trigonal KInCr2O8 (potassium indium chromium oxide) (space group P-3m1, #164), (01-12) facet, from the bulk band edges; ML-r²SCAN; ionization potential: 8.27 eV
cubic IrCu3 intermetallic (space group Pm-3m, #221), (111) facet; ML-RPBE; adsorption energy of H by RPBE: -0.43 eV
trigonal Nb8C (niobium carbide) (space group P-3m1, #164), (10-12) facet; ML-r2SCAN+rVV10; work function: 4.35 eV
hexagonal Zr2VHgB4 (zirconium vanadium mercury boride) (space group P-6m2, #187); ML-r²SCAN; estimated band gap: 0.00 eV
orthorhombic BiGaO3 (bismuth gallium oxide) (space group Pnma, #62), O vacancy hopping, ion charge: -2, path: the easiest; ML-HSE06 on a learned potential's paths; migration barrier: 0.52 eV
cubic Be2C (beryllium carbide) (space group Fm-3m, #225), substitutional Ga on the Be site (Ga_{Be}); ML-r2SCAN with HSE06 band edges (remark: further charges may be stable); transition level above valence band (+1/0): 1.88 eV
trigonal LaZn2P2 (lanthanum zinc phosphide) (space group P-3m1, #164); ML-r²SCAN; plasma frequency: 4.11 eV
amorphous Te15.2P8.4La5.8Ta2.9O67.6; ML-r2SCAN+rVV10 (remark: a learned potential made the glass); formation energy: -2.13 eV/atom
K2AlF5 (space group P4/mmm); ML-r²SCAN; hole mass: 6.2 m_e
amorphous 82.8SiO<sub>2</sub>-11.1ZrO<sub>2</sub>-5.1TiO<sub>2</sub>-1B<sub>2</sub>O<sub>3</sub> (mol%); ML-r2SCAN+rVV10 (remark: a learned potential made the glass); Young's modulus: 64 GPa
cubic SrO(100) on cubic CoCr2O4(100); ML-r2SCAN+rVV10 (remark: this method failed a lab check); work of separation: 1.52 J/m²
tetragonal Zr3Ni2 intermetallic (space group P4/mmm, #123); ML-r²SCAN; formation energy: -0.26 eV per atom